{"compound": "LiBiF4", "space_group": "I41/a", "method": "ML-r2SCAN shifted to the HSE06 gap", "direct absorption edge (α = 10 μm⁻¹) [eV]": 6.65}
{"compound": "francium technetium fluoride FrTcF8", "space_group": "P4/nmm", "method": "ML-r2SCAN + SOC", "conduction-band spin-splitting coefficient α [eV Å]": 0.0000}
{"compound": "rhodium zirconium fluoride Rh2ZrF", "space_group": "P6_3/mmc", "method": "ML-r2SCAN", "E [GPa]": 134}
{"compound": "intermetallic La2V", "space_group": "Pnma", "method": "ML-r2SCAN", "D(E_F) [per eV per atom]": 0.95}
{"compound": "intermetallic MnFeNiIn", "space_group": "F-43m", "method": "ML-r2SCAN", "interband part of Im ε(ω) at a photon energy of 1 eV": 25.3}
{"compound": "Rh2VGe", "space_group": "I4/mmm", "method": "ML-r2SCAN", "bulk modulus B [GPa]": 223}
{"compound": "intermetallic Mg6Pd2Ga", "space_group": "Immm", "method": "ML-r2SCAN", "interband part of Im ε(ω) at a photon energy of 0.75 eV": 88}
{"compound": "Ti13Cr3Cu6Ag5Au9", "space_group": "Immm", "method": "ML-r2SCAN", "ρ·λ [×10⁻¹⁶ Ω m²]": 25.1}